Values estimated by a neural network:

compound, symmetry, method, result
Ba2Ca11In6Ag12Ir4, No. 2, ML-DFT-r2SCAN, R at λ = 450 nm 52.4 %
YIr2B2, No. 70, ML-DFT-r2SCAN, Fermi-surface rms average of v_F 4.85 ×10⁵ m/s
Y6CoAl2, No. 61, ML-DFT-r2SCAN, formation energy with SOC -0.23 eV per atom
CoNi8Ba2S2, No. 119, ML-DFT-r2SCAN, "normalized volume derivative of the magnetic moment, (V/M)(dM/dV) 0.64"
SrAg2GeSe3O, No. 1, ML-DFT-HSE06, linear birefringence 0.275
Ra2V2ZnMoO11, No. 146, ML-DFT-HSE06, estimated smallest valence-to-conduction band separation at the same k-point 4.40 eV
Dy4BiIn2Se, No. 10, ML-DFT-r2SCAN, Pugh's ratio B/G 1.96
LaRhZn11, No. 12, ML-DFT-r2SCAN, C66 43.5 GPa
Ga4Ru3Pd, No. 47, ML-DFT-r2SCAN, C12 150 GPa
Rb2NaPu3S12, No. 166, ML-DFT-r2SCAN, effective hole mass for density of states calculations 4.2 m0
NdCo4Ga, P6/mmm, ML-DFT-r2SCAN, max. plasma freq. 4.14 eV
RbVN2, No. 227, ML-r2SCAN+rVV10, total magnetic moment per atom 0.000 Bohr magnetons per atom
GaCu2Bi3Rh2S4, No. 148, ML-DFT-r2SCAN, D(E_F) with spin-orbit interaction 0.259 per eV per atom
Ac6MnSn2S14, P3, ML-r2SCAN and PBEsol+U, total integrated IR intensity 9592 km/mol
RbCdIrCl6, No. 149, ML-r2SCAN and r2SCAN+rVV10, refraction index 1.76
La14Ta6Nb28AlSn8Ge21, No. 1, ML-DFT-r2SCAN, density of states at the Fermi level 0.504 per eV per atom